Estimates for ideal, clean interfaces

InGaSb2(001) [zincblende (100)]/NaF(100) by surrogate r2SCAN+rVV10 => work of separation (WoS) 0.4 J m-2